a-SiO2/a-HfO2 interface with Ba–V oxide interlayer (cation ratio 50:50)
functional: ML-r²SCAN
remark: a learned potential made the glass; this method failed a lab check; the HfO2 is largely crystalline
change in threshold voltage: -0.775 V

a-SiO2/a-HfO2 interface with P–Tb oxide interlayer (cation ratio 75:25)
functional: ML-r²SCAN
remark: a learned potential made the glass; this method failed a lab check; the HfO2 is largely crystalline
change in threshold voltage: -0.415 V

a-SiO2/a-HfO2 interface with Ga–Ti oxide interlayer (cation ratio 75:25)
functional: ML-r²SCAN
remark: a learned potential made the glass; this method failed a lab check; the HfO2 is largely crystalline
change in threshold voltage: 0.108 V

a-SiO2/a-HfO2 interface with Mg–Sc oxide interlayer (cation ratio 75:25)
functional: ML-r²SCAN
remark: a learned potential made the glass; this method failed a lab check; the HfO2 is largely crystalline
change in threshold voltage: -0.312 V

amorphous SiO2/HfO2 with an oxide layer of 75% Dy and 25% Nd
functional: ML-r²SCAN
remark: a learned potential made the glass; this method failed a lab check; the HfO2 is largely crystalline
change in threshold voltage: -0.440 V

a-SiO2/a-HfO2 interface with B–Mg oxide interlayer (cation ratio 50:50)
functional: ML-r²SCAN
remark: a learned potential made the glass; this method failed a lab check; the HfO2 is largely crystalline
change in threshold voltage: -0.281 V

a-SiO2/a-HfO2 interface with Ga–Sc oxide interlayer (cation ratio 50:50)
functional: ML-r²SCAN
remark: a learned potential made the glass; this method failed a lab check; the HfO2 is largely crystalline
change in threshold voltage: -0.034 V

amorphous SiO2/HfO2 gate stack with 10.9×10¹⁴ cations/cm² in its 50% Ce–50% Gd oxide dipole layer
functional: ML-r²SCAN
remark: a learned potential made the glass; this method failed a lab check; the HfO2 is largely crystalline
change in threshold voltage: -0.475 V

a-SiO2/a-HfO2 interface with Mg–W oxide interlayer (cation ratio 50:50)
functional: ML-r²SCAN
remark: a learned potential made the glass; this method failed a lab check; the HfO2 is largely crystalline
change in threshold voltage: -0.200 V

a-SiO2/a-HfO2 interface with Tb–Ag oxide interlayer (cation ratio 75:25)
functional: ML-r²SCAN
remark: a learned potential made the glass; this method failed a lab check; the HfO2 is largely crystalline
change in threshold voltage: -0.702 V

a-SiO2/a-HfO2 interface with Sr–Ho oxide interlayer (cation ratio 75:25)
functional: ML-r²SCAN
remark: a learned potential made the glass; this method failed a lab check; the HfO2 is largely crystalline
change in threshold voltage: -0.992 V

a-SiO2/a-HfO2 interface with B–Sc oxide interlayer (cation ratio 50:50)
functional: ML-r²SCAN
remark: a learned potential made the glass; this method failed a lab check; the HfO2 is largely crystalline
change in threshold voltage: -0.173 V